Approximate values: calculated results with some random noise added.

The approximate HSE06 result for the migration barrier (within the (1 0 0) plane) of F migration by the interstitial mechanism in ZrO2 (P21/c, monoclinic, charge -1) (remark: The lowest form's or the saddle's largest moves, in the smaller cell and then in HSE06, add up to over 0.8 Å, so HSE06's value is less sure) is 0.99 eV.
For the migration barrier (in all three dimensions) for diffusion of interstitial Ga in 3C-SiC (F$\bar{4}$3m, q=+3), the approximate HSE06 value is about 3.00 eV.
The migration barrier (in all three dimensions) obtained with approximate r2SCAN for diffusion of interstitial vanadium in zinc-blende GaSb (F$\bar{4}$3m, q=+2, unpaired electrons: 3) is about 1.03 eV.
For the Ag–vacancy pair moving on the Ti sublattice in rock-salt TiC (Fm$\bar{3}$m) (remark: The search reached its limit of time before it had tried every likely hop, so a lower path is likelier than usual; The C atoms round a vacancy of Ti can bond to each other in many ways, of which a search meets only some), we find the approximate r2SCAN migration barrier (in all three dimensions) to be 5.52 eV.
In the approximate r2SCAN description of the Ti–vacancy pair moving on the Au sublattice in fcc Au (Fm$\bar{3}$m), the migration barrier (in all three dimensions) is about 1.14 eV.
Method: approximate r2SCAN; property: migration barrier (within the (0 0 1) plane); structure: diffusion of interstitial Zr in wurtzite ZnO (P6$_3$mc, q=+4) (remark: In r2SCAN another form that isn't compact lies up to 0.4 eV below the one that the barrier counts from); value: 1.2 eV.
